Sr3Cr4O9 in C2/m / ML-PBEsol / predicted energy gap 1.0 eV
ScIn3O3 in R-3 / ML-r²SCAN / predicted energy gap 0.0 eV
MgAl2P2S in P3m1 / ML-r²SCAN / predicted energy gap 2.4 eV
Rb4NpB2S2ClO13 in P2/c / ML-r2SCAN+U / predicted energy gap 2.3 eV
Ti4CuGa in P4/mmm / ML-r²SCAN / predicted energy gap 0.0 eV
BiAuTe in C2/m / ML-r2SCAN+rVV10 / predicted energy gap 0.0 eV
RuPd7Si4 in P-43m / ML-r²SCAN / predicted energy gap 0.0 eV
Mn(HSeO3)2·2H2O in P21/c / ML-r2SCAN+rVV10 / predicted energy gap 3.1 eV
ScRh2Cd in Fm-3m / ML-r²SCAN / predicted energy gap 0.0 eV
MnAl in P4/mmm / ML-r²SCAN / predicted energy gap 0.0 eV
Ta3ZrSi4 in Pm-3m / ML-r²SCAN / predicted energy gap 0.0 eV
V2Cd3GeP6O25 in P212121 / ML-r²SCAN / predicted energy gap 2.1 eV